# ML estimates (not calculations)

Within ML-r2SCAN, Ba6Sr2Ga9Ag3Pt4 (P3m1) is found to have an interband part of Im ε(ω) at a photon energy of 0.75 eV of 37.0.